At the ML-r2SCAN with hybrid band edges level, Ga₂AsSb covered by a-Y₀.₅Si₀.₅O₀.₇N₀.₇ (remark: a learned potential made the glass; this method failed a lab check) shows an electron barrier of 2.35 eV.

According to ML-r2SCAN with hybrid band edges, 4H-SiC covered by a-P₀.₇Zr₀.₃O₂.₃₅ (remark: a learned potential made the glass; this method failed a lab check) has an electron barrier of 3.14 eV.

At the ML-r2SCAN with hybrid band edges level, InGaAs₂ covered by a-Ti₀.₇Sc₀.₃O₁.₈₅ (remark: a learned potential made the glass; this method failed a lab check) shows an electron barrier of 1.66 eV.

According to ML-r2SCAN with hybrid band edges, amorphous Lu2Zn2O5 on monolayer MoS2 (remark: a learned potential made the glass; this method failed a lab check) has an electron barrier of 1.97 eV.

According to ML-r2SCAN with hybrid band edges, Si₃Ge covered by a-Zr₀.₉Al₀.₁O₁.₁₉N₀.₅₁ (remark: a learned potential made the glass; this method failed a lab check) has an electron barrier of 0.88 eV.

According to ML-r2SCAN with hybrid band edges, amorphous La0.5Si0.5O1.27N0.32 on 4H-SiC (remark: a learned potential made the glass; this method failed a lab check) has an electron barrier of 1.40 eV.

According to ML-r2SCAN with hybrid band edges, amorphous Al0.9La0.1O1.5 on GaN (remark: a learned potential made the glass; this method failed a lab check) has an electron barrier of 2.57 eV.

At the ML-r2SCAN with hybrid band edges level, GaN covered by a-Zn₀.₉Al₀.₁O₁.₀₅ (remark: a learned potential made the glass; this method failed a lab check) shows an electron barrier of -0.39 eV.

At the ML-r2SCAN with hybrid band edges level, 4H-SiC covered by a-Dy₀.₇Hf₀.₃O₁.₆₅ (remark: a learned potential made the glass; this method failed a lab check; 4f levels left out) shows an electron barrier of 0.17 eV.

According to ML-r2SCAN with hybrid band edges, single-layer WS₂ covered by a-Y₂Ti₂O₇ (remark: a learned potential made the glass; this method failed a lab check) has an electron barrier of 1.63 eV.

At the ML-r2SCAN with hybrid band edges level, InGaAs₂ covered by a-BeSiO₃ (remark: a learned potential made the glass; this method failed a lab check) shows an electron barrier of 4.54 eV.

According to ML-r2SCAN with hybrid band edges, amorphous Si0.8Nd0.2O1.9 on monolayer WS2 (remark: a learned potential made the glass; this method failed a lab check; 4f levels left out) has an electron barrier of 2.46 eV.

According to ML-r2SCAN with hybrid band edges, GaN covered by a-Ta₀.₉Ge₀.₁O₂.₄₅ (remark: a learned potential made the glass; this method failed a lab check) has an electron barrier of 1.30 eV.

According to ML-r2SCAN with hybrid band edges, single-layer WS₂ covered by a-Ge₀.₇Hf₀.₃O₂ (remark: a learned potential made the glass; this method failed a lab check) has an electron barrier of 0.70 eV.

According to ML-r2SCAN with hybrid band edges, 4H-SiC covered by a-Ti₀.₉Ba₀.₁O₁.₆₃N₀.₁₈ (remark: a learned potential made the glass; this method failed a lab check) has an electron barrier of -0.54 eV.

According to ML-r2SCAN with hybrid band edges, single-layer WS₂ covered by a-MgZnO₂ (remark: a learned potential made the glass; this method failed a lab check) has an electron barrier of 1.30 eV.

According to ML-r2SCAN with hybrid band edges, GaN covered by a-Tm₀.₇Sc₀.₃O₁.₅ (remark: a learned potential made the glass; this method failed a lab check; 4f levels left out) has an electron barrier of 1.52 eV.

At the ML-r2SCAN with hybrid band edges level, 4H-SiC covered by a-GaTaO₄ (remark: a learned potential made the glass; this method failed a lab check) shows an electron barrier of 0.43 eV.

At the ML-r2SCAN with hybrid band edges level, Si covered by a-Al₀.₆Ti₀.₄O₁.₇ (remark: a learned potential made the glass; this method failed a lab check) shows an electron barrier of 0.58 eV.

According to ML-r2SCAN with hybrid band edges, GaN covered by a-Ga₂Hf₂Se₇ (remark: a learned potential made the glass; this method failed a lab check) has an electron barrier of 1.03 eV.

According to ML-r2SCAN with hybrid band edges, Ge covered by a-Ba₀.₆Si₀.₄O₁.₄ (remark: a learned potential made the glass; this method failed a lab check) has an electron barrier of 2.89 eV.

According to ML-r2SCAN with hybrid band edges, 4H-SiC covered by a-Ta₀.₈Be₀.₂O₂.₂ (remark: a learned potential made the glass; this method failed a lab check) has an electron barrier of 0.37 eV.

At the ML-r2SCAN with hybrid band edges level, single-layer MoSe₂ covered by a-TmO₁.₀₉N₀.₂₇ (remark: a learned potential made the glass; this method failed a lab check; 4f levels left out) shows an electron barrier of 2.55 eV.

At the ML-r2SCAN with hybrid band edges level, amorphous SrO on Si (remark: a learned potential made the glass; this method failed a lab check) shows an electron barrier of 0.71 eV.